Predictions of a model fitted to DFT for known or invented materials (not calculations):

ML-r²SCAN gives the (010) face of AlZn2Pd5 (space group Pbam, #55) a surface energy γ of 1.66 J m⁻².
ML-r²SCAN gives the (110) face of Nd4S3Br6 (space group C2/c, #15) a surface energy γ of 0.32 J m⁻².